{"formula": "Ba-In-Ga compound Ba3In3Ga8", "sg": "Immm, orthorhombic", "xc": "ML-r²SCAN", "enthalpy of formation [eV/atom]": -0.41}
{"formula": "lanthanum manganese gold arsenide La2Mn3Au9As7", "sg": "C2/m, monoclinic", "case": "(001) surface", "xc": "ML-r²SCAN", "E_surf [J/m²]": 0.64}
{"formula": "zinc manganese oxide Zn6MnO8", "sg": "Fm-3m, cubic", "xc": "ML-r²SCAN", "enthalpy of formation [eV/atom]": -1.61}
{"formula": "scandium iron gallium germanide ScFe6GaGe5", "sg": "P-6m2, hexagonal", "xc": "ML-r²SCAN", "shear modulus G [GPa]": 90}
{"formula": "CuBeGeSiN4", "sg": "Pc, monoclinic", "case": "(010) surface", "xc": "ML-r²SCAN", "VBM depth below vacuum [eV]": 5.32}
{"formula": "BaAu2Ge2", "sg": "I4/mmm", "xc": "ML-r²SCAN", "enthalpy of formation [eV/atom]": -0.52}
{"formula": "strontium hafnium tin sulfide SrHfSnS5", "sg": "Imma, orthorhombic", "case": "temp. 300 K", "xc": "ML-r²SCAN+rVV10", "isotopically pure lattice thermal conductivity [W/m-K]": 1.62}
{"formula": "rhombohedral MgCO3 (10-14)/cubic GeTe (110) interface", "xc": "ML-r²SCAN+rVV10 with HSE06 band edges", "valence band offset ΔE_v (positive if lower in GeTe) [eV]": -4.17}
{"formula": "lanthanum palladium germanide LaPdGe2", "sg": "Cmcm, orthorhombic", "xc": "ML-r²SCAN", "shear modulus G [GPa]": 41.8}
{"formula": "ilmenite-type CaSnO3 (0001)/cubic YN (100) interface", "xc": "ML-r²SCAN+rVV10 with HSE06 band edges", "valence band offset ΔE_v (positive if lower in YN) [eV]": -3.62}
{"formula": "Pd-Ag-Bi compound Pd4AgBi", "sg": "C2/m, monoclinic", "case": "v_Pd migration, path: the easiest", "xc": "ML-r²SCAN on a learned potential's paths", "migration barrier [eV]": 0.71}
{"formula": "Bi2SiS5", "sg": "P21/c, monoclinic", "case": "(010) surface, from the bulk band edges", "xc": "ML-r²SCAN", "VBM depth below vacuum [eV]": 6.38}
{"formula": "β-AlIn0.5Ga0.5O3/β-AlGaO3 on β-Al0.75In0.5Ga0.75O3(010)", "xc": "an ML model of a dielectric-dependent hybrid + SOC", "remark": "this method failed a lab check", "conduction band offset ΔE_c (positive if lower in β-AlIn0.5Ga0.5O3) [eV]": 0.90}
{"formula": "calcium nickel fluoride CaNi2F8", "sg": "I-43m, cubic", "xc": "ML-r²SCAN+U", "m_h [m₀]": 3.5}
{"formula": "Sc-In-Zn compound Sc3InZn", "sg": "Pm-3m, cubic", "xc": "ML-r²SCAN+rVV10", "shear modulus G [GPa]": 50}
{"formula": "copper palladium cobalt silicide Cu3Pd2CoSi3", "sg": "P-6, hexagonal", "xc": "ML-r²SCAN", "ω_p [eV]": 3.61}
{"formula": "ErPt3 in contact with InAlAs2 (001)", "xc": "ML-r²SCAN with HSE06 band edges", "remark": "this method failed a lab check; 4f levels left out", "Φ_Bn [eV]": 0.57}
{"formula": "CrRe3B8Te3Rh", "sg": "Amm2", "xc": "ML-r²SCAN", "enthalpy of formation [eV/atom]": -0.18}
{"formula": "LiAmO2", "sg": "I41/amd", "xc": "ML-r²SCAN", "clamped-ion permittivity ε_∞ computed with the r2SCAN functional": 5.13}
{"formula": "MnTiMoO6", "sg": "P-1", "xc": "ML-r²SCAN+U", "shear modulus G [GPa]": 60}
{"formula": "Ti-Ru compound Ti3Ru4", "sg": "R-3m, rhombohedral", "case": "(10-10) surface", "xc": "ML-r²SCAN", "workfunction [eV]": 4.03}
{"formula": "yttrium indium gallium oxide Y4InGaO", "sg": "Cmcm, orthorhombic", "xc": "ML-r²SCAN", "shear modulus G [GPa]": 42.3}
{"formula": "β-AlIn0.25Ga0.75O3/β-AlGaO3 heterojunction, strained to β-Al1.5In0.25Ga0.25O3 (001)", "xc": "an ML model of a dielectric-dependent hybrid + SOC", "remark": "this method failed a lab check", "valence band offset ΔE_v (positive if lower in β-AlGaO3) [eV]": 0.02}
{"formula": "amorphous B52Co38P10", "xc": "ML-r²SCAN", "remark": "a learned potential made the glass", "ΔE_f [eV/atom]": -0.04}
{"formula": "lithium samarium vanadium nitride Li4Sm3VN6", "sg": "F-43m, cubic", "xc": "ML-r²SCAN", "remark": "without LO-TO splitting", "ω_max(Γ) [cm^-1]": 770}
{"formula": "film of tetragonal CuGaSe2 (101) on monoclinic TaON (100)", "xc": "ML-r²SCAN+rVV10", "remark": "this method failed a lab check", "ideal work of separation (W_sep) [J/m²]": 0.62}
{"formula": "NaReO4", "sg": "Fm-3m", "case": "(110) surface, from the bulk band edges", "xc": "ML-r²SCAN", "VBM depth below vacuum [eV]": 8.46}
{"formula": "Nb2AlC on CdSe(000-1)", "xc": "ML-r²SCAN", "specific interface energy γ_i [J/m²]": -0.35}
{"formula": "TaSbO5", "sg": "P21/c", "xc": "ML-r²SCAN", "estimated E_gap [eV]": 3.23}
{"formula": "β-Al0.75In0.5Ga0.75O3/β-Al0.25In0.25Ga1.5O3 on β-Al0.25In0.5Ga1.25O3(010)", "xc": "an ML model of a dielectric-dependent hybrid + SOC", "remark": "this method failed a lab check", "conduction band offset ΔE_c (positive if lower in β-Al0.75In0.5Ga0.75O3) [eV]": -0.05}
{"formula": "niobium gold arsenide NbAu7As2", "sg": "I4/mmm, tetragonal", "xc": "ML-r²SCAN", "ω_p [eV]": 4.41}
{"formula": "strontium copper oxide SrCu2O2", "sg": "I41/amd, tetragonal", "case": "Br_O center", "xc": "ML-r²SCAN with HSE06 band edges", "remark": "further charges may be stable", "donor level (+/0) above E_v [eV]": 2.21}